Predictions of a model fitted to DFT (not calculations):

ML-RPBE run on Mn2NiGaC (P4/mmm), (103) surface finished: adsorption energy of CO by RPBE = -1.39 eV
ML-r2SCAN+rVV10 with HSE06 band edges run on Ni(100) [Fm3̄m] on a Rb₂Te(111) [Fm3̄m] substrate (remark: this method failed a lab check) finished: electron barrier = 0.03 eV
ML-r²SCAN run on triclinic HfZr₇Sn₈W₄C₈ (P1̄) finished: formation energy = -0.53 eV per atom
an ML model of a dielectric-dependent hybrid+SOC run on interface of YAlₓIn₁₋ₓO₃ (x = 0.25) with NaSbO₃, strained to BaHf₀.₅Sn₀.₅O₃ (001) (remark: this method failed a lab check) finished: electron barrier from the first layer into the second = -2.90 eV
ML-r2SCAN+rVV10 with HSE06 band edges run on Pbcn BiVO4(010) on P-4m2 Ga2AsP(112) [zincblende (110)], fit 3 finished: valence offset (film less substrate) = -2.93 eV
ML-r2SCAN+rVV10 with HSE06 band edges run on monolayer Bi2Se3 on IrO2(110) (remark: this method failed a lab check) finished: electron barrier = -0.23 eV
ML-r²SCAN run on NiOsSb (Pnma), (112) surface finished: surface energy = 1.10 J/m²
ML-r²SCAN run on tetragonal La₂Pt₃ZnAl₄ (P4̄m2) finished: predicted band gap = 0.00 eV